# ML estimates for real and hypothetical materials (not simulated directly)

compound  space group  case  functional  remark  result
C10Cu6N6O3  P-1  -  ML-r²SCAN+rVV10  -  mean electron effective mass 3.2 m_e
CaAlGeN₃  Cc, monoclinic  -  ML-G0W0 with spin-orbit coupling  -  estimated band gap 4.93 eV
AlCr₂S₄  Fd3̄m, cubic  -  ML-DFT-r2SCAN  -  bulk modulus 92 GPa
Ba₂Ca₂BiSbSe  I4mm, tetragonal  -  ML-r²SCAN and r²SCAN+rVV10  -  electronic permittivity 9.1
HfTe₃ bilayer  -  -  ML-r²SCAN+rVV10  this method failed a lab check  work of separation 0.381 J/m²
CuScCr4Se8  F-43m  -  ML-DFT-HSE06  -  electronic permittivity 9.6
a-Ga₂Si₂O₇ on SiGe  -  -  ML-r²SCAN with hybrid band edges  a learned potential made the glass; this method failed a lab check  electron barrier 1.33 eV
amorphous TiHfSiOx (Ti:Hf:Si = 50:26:24)  -  -  ML-DFT-r2SCAN  a learned potential made the glass  static dielectric constant 16.3
Rh2InY  P-6m2  (10-10) surface  ML-BEEF-vdW, on RPBE's structures  -  adsorption energy of OOH by BEEF-vdW 2.29 eV
PdGa₅/β-Ga₂O₃(001)  -  -  ML-r²SCAN with HSE06 band edges  this method failed a lab check  electron barrier 0.86 eV
KMnCl₄  P2₁/c, monoclinic  H interstitial  an ML model of the study of a defect (r²SCAN+rVV10, against HSE06's band edges, with one trapped carrier's self-interaction removed)  further charges may be stable  defect's formation energy in mid-gap, under the growth that favours it 0.71 eV
Ba2MgH4  P21/c  -  ML-G0W0 with spin-orbit coupling  -  estimated band gap 2.41 eV